These calculated values have been blurred a little, so none is exact.

Note on an AlAsP (P content 12.5%)/InAlAs (In content 6.25%) heterostructure, strained to Al₀.₈₇₅Ga₀.₁₂₅As (110): VBM of the first layer relative to the second layer with approximate HSE06+SOC is -0.2 eV.
Question: For a LaAl₀.₂₅In₀.₇₅O₃/KNbO₃ heterostructure, strained to LaAl₀.₂₅In₀.₇₅O₃ (001), what is the VBM of the first layer relative to the second layer in approximate dielectric-dependent hybrid+SOC? Answer: -0.24 eV.
Using approximate dielectric-dependent hybrid+SOC, we find that the VBM of the first layer relative to the second layer for a β-(Al₀.₂₅Ga₀.₇₅)₂O₃/β-AlIn₀.₂₅Ga₀.₇₅O₃ heterostructure, strained to β-AlIn₀.₂₅Ga₀.₇₅O₃ (−201) (remark: this method failed a lab check: barrier for holes) is about 0.04 eV.
Going by approximate HSE06+SOC, the VBM of the first layer relative to the second layer for a ZnCdS (Zn content 50%)/HgZnS (Hg content 37.5%) heterostructure, strained to ZnSe (001) should be about -0.01 eV.
Approximate dielectric-dependent hybrid+SOC predicts the VBM of the first layer relative to the second layer for a SrZrO₃/BaHf₀.₇₅Sn₀.₂₅O₃ heterostructure, strained to BaHf₀.₇₅Sn₀.₂₅O₃ (001) to be about 0.05 eV.
The short answer is that the approximate dielectric-dependent hybrid+SOC VBM of the first layer relative to the second layer for an AgSbO₃/LaAl₀.₇₅Sc₀.₂₅O₃ heterostructure, strained to LaAl₀.₇₅Sc₀.₂₅O₃ (001) is about 0.73 eV.
Note that the approximate HSE06+SOC VBM of the first layer relative to the second layer for GaP/Al0.75Ga0.25P on GaP(001) is about 0.50 eV.
Here the VBM of the first layer relative to the second layer for a ZnTe/CdMgSe (Cd content 56.25%) heterostructure, strained to ZnTe (001) is given by approximate HSE06+SOC as 1.25 eV.
The approximate HSE06+SOC value of the VBM of the first layer relative to the second layer for an InAlP (In content 43.75%)/AlAsP (P content 31.25%) heterostructure, strained to GaAs (001) is -0.33 eV.
For the VBM of the first layer relative to the second layer for an AlAsP (P content 75%)/InAlP (In content 31.25%) heterostructure, strained to GaAs (001), the approximate HSE06+SOC value is 0.0 eV.
